{"formula": "Y₂HgIn₉", "sg": "P4/mmm", "xc": "ML-r2SCAN", "modulus of elasticity in shear [GPa]": 16.6}
{"formula": "Ba₃SrSb₂O₉(112̄0)", "sg": "P6₃/m", "case": "from the bulk band edges", "xc": "ML-r2SCAN", "ionisation energy [eV]": 5.06}
{"formula": "Y₂Zn₇Al(112)", "sg": "P4̄m2", "xc": "ML-RPBE", "DFT-RPBE adsorption energy E_ads of O [eV]": -1.54}
{"formula": "monolayer ZrS2 on In(101)", "xc": "ML-r²SCAN+rVV10", "W_ad (unrelaxed) [J/m2]": 0.57}
{"formula": "YZn₇Ni₄₀Ir₁₆", "sg": "P6̄2m", "xc": "ML-r2SCAN", "ΔH_f [eV atom⁻¹]": -0.05}
{"formula": "AcBr₃(101̄1) on a ZnSe(110) substrate", "xc": "ML-r²SCAN+rVV10 with HSE06 band edges", "hole barrier from AcBr₃ into ZnSe [eV]": -1.50}
{"formula": "Bi₄ZrIn", "sg": "C2/m", "xc": "ML-r2SCAN", "predicted bandgap energy [eV]": 0.00}
{"formula": "SrAsF7", "sg": "P21/m", "xc": "ML-r2SCAN", "effective mass (holes) [mₑ]": 4.7}
{"formula": "YPd₈In₇(221)", "sg": "Pm3̄m", "xc": "ML-r2SCAN", "γ_surf [J/m2]": 1.05}
{"formula": "amorphous SiO₂/HfO₂ with a mixed-oxide dipole layer (75% In, 25% Te)", "xc": "ML-r2SCAN", "remark": "a learned potential made the glass; this method failed a lab check; the HfO2 is largely crystalline", "shift in threshold voltage [V]": -0.254}
{"formula": "YBiHf₂O₇", "sg": "P3₁21", "xc": "ML-HSE06", "predicted bandgap energy [eV]": 4.71}
{"formula": "non-crystalline Ir–Cu–Si (80 at.% Ir, 11 at.% Cu and 9 at.% Si)", "xc": "ML-r2SCAN", "remark": "a learned potential made the glass", "density [g/cm^3]": 15.82}
{"formula": "MgZrO₃", "sg": "Cc", "xc": "ML-r2SCAN", "r2SCAN electronic dielectric constant": 3.94}
{"formula": "Pd₃P₂S₈", "sg": "P3̄m1", "case": "sulfur-site fluorine", "xc": "ML-HSE06", "remark": "further charges may be stable", "ε(0/+) − E_v [eV]": 1.92}
{"formula": "Sc₃Ti₃V₃W₄N₁₅", "sg": "P3m1", "xc": "ML-HSE06", "predicted bandgap energy [eV]": 0.00}
{"formula": "TaIn₂Mo₃O₇", "sg": "I4/mmm", "xc": "ML-r2SCAN", "ΔH_f [eV atom⁻¹]": -1.82}
{"formula": "V₂AlC(0001) deposited on trigonal SiO₂(101̄0)", "xc": "ML-r²SCAN+rVV10", "remark": "this method failed a lab check", "work of interfacial separation [J/m2]": 3.59}
{"formula": "amorphous SiO₂/HfO₂ with a mixed-oxide dipole layer (50% Ga, 50% Lu)", "xc": "ML-r2SCAN", "remark": "a learned potential made the glass; this method failed a lab check; the HfO2 is largely crystalline", "shift in threshold voltage [V]": -0.078}
{"formula": "Ti₂PtZn₂", "sg": "I4/mmm", "xc": "ML-r2SCAN", "ΔH_f [eV atom⁻¹]": -0.49}
{"formula": "ScGa₃O₆", "sg": "C2/c", "xc": "ML-r2SCAN", "ΔH_f [eV atom⁻¹]": -2.51}
{"formula": "CaZrTe₃", "sg": "P2₁/c", "case": "temperature: 300", "xc": "ML-r2SCAN", "isotope-pure κ_ph at T = 300 K, averaged over directions (BTE, r2SCAN) [W/(m K)]": 0.97}
{"formula": "SrN₂O₆(100) deposited on BP(111)A, coincidence cell 2", "xc": "ML-r²SCAN+rVV10", "remark": "this method failed a lab check", "work of interfacial separation [J/m2]": 1.16}
{"formula": "amorphous Si83Ta13Sc4 oxide", "xc": "ML-r2SCAN", "remark": "a learned potential made the glass", "ΔE_f [eV atom⁻¹]": -2.95}
{"formula": "amorphous Ge22P15Te58Sb5", "xc": "ML-r²SCAN with HSE06's shift", "remark": "a learned potential made the glass; this method failed a lab check", "predicted Tauc bandgap E_g [eV]": 0.52}
{"formula": "germanium hafnium oxide glass (Ge₀.₇₈Hf₀.₂₂O₂)", "xc": "ML-r²SCAN+rVV10", "remark": "a learned potential made the glass", "density [g/cm^3]": 4.86}
{"formula": "CsZn₂(BO₃)Br₂", "sg": "R32", "xc": "ML-r2SCAN", "high-frequency relative permittivity": 2.56}
{"formula": "BeMnO2", "sg": "Pna21", "case": "(110) surface", "xc": "ML-r2SCAN", "γ_surf [J/m2]": 1.21}
{"formula": "Mn₂₀GaGe₃(131)", "sg": "Cmmm", "xc": "ML-RPBE", "E_ads of CO (RPBE) [eV]": -1.46}
{"formula": "SrSi2", "sg": "Cmmm", "case": "(130) surface", "xc": "an ML model of the study of adsorption in HSE06+D4 (starting from r²SCAN's structures)", "F adsorption energy (HSE06+D4) [eV]": -2.12}
{"formula": "Hf₂MoC₃(101̄3)", "sg": "P6₃/mmc", "xc": "ML-RPBE", "DFT-RPBE adsorption energy E_ads of N [eV]": -1.41}
{"formula": "Nb₃Ga₂/4H-SiC(0001̄) interface", "xc": "ML-r²SCAN with HSE06 band edges", "remark": "this method failed a lab check", "barrier height Φ_Bn [eV]": 1.66}
{"formula": "Ba₂FeGaN₃", "sg": "P1̄", "xc": "ML-r2SCAN", "predicted bandgap energy [eV]": 0.55}